Learned estimates of DFT results for real and hypothetical materials (not calculations)

With ML-DFT-r2SCAN, we obtain for Mg$_2$Ag$_2$Bi [P4/mbm, tetragonal] a reflectivity for light of wavelength 650 nm of 75 %.
With ML-DFT-r2SCAN, we obtain for ScHf$_6$As$_8$ [P2$_1$/m, monoclinic] a reflectivity for light of wavelength 650 nm of 41 %.
Calculations on Gd$_2$NpIn$_3$AgGe$_2$ [I-4m2, tetragonal] with ML-DFT-r2SCAN yield a reflectivity for light of wavelength 650 nm of 54 %.
Calculations on Y$_6$GeIrC$_4$O$_4$ [Pc, monoclinic] with ML-DFT-r2SCAN yield a reflectivity for light of wavelength 650 nm of 28 %.
With ML-DFT-r2SCAN, we obtain for BaIr$_4$P$_3$ [P4/mmm, tetragonal] a reflectivity for light of wavelength 650 nm of 48 %.
Calculations on SrAsBr [P21/m] with ML-r²SCAN+rVV10 yield a reflectivity for light of wavelength 650 nm of 35 %.
With ML-DFT-r2SCAN, we obtain for Mg$_5$CuAg$_6$ [Immm, orthorhombic] a reflectivity for light of wavelength 650 nm of 76 %.
Calculations on Y$_3$Nb$_3$Al$_{19}$Ni$_3$Ge$_8$ [P-62m, hexagonal] with ML-DFT-r2SCAN yield a reflectivity for light of wavelength 650 nm of 56 %.
Calculations on Ta$_2$Ti$_2$NiGe$_2$Pd [Fm-3m, cubic] with ML-DFT-r2SCAN yield a reflectivity for light of wavelength 650 nm of 51 %.
Calculations on Ca$_3$YPd$_4$ [P4/mmm, tetragonal] with ML-DFT-r2SCAN yield a reflectivity for light of wavelength 650 nm of 74 %.
Calculations on Ta$_2$MnFe [P4/mmm, tetragonal] with ML-DFT-r2SCAN yield a reflectivity for light of wavelength 650 nm of 56 %.
Calculations on Ca$_2$Pd$_2$Pt$_6$P [Amm2, orthorhombic] with ML-DFT-r2SCAN yield a reflectivity for light of wavelength 650 nm of 62 %.